Surrogate-model predictions

Crystal  Method  Work of separation [J/m²]
gallium phosphide (111)A (F$\bar{4}$3m)/thorium dioxide (111) (Fm$\bar{3}$m) stack  surrogate r²SCAN+rVV10  1.27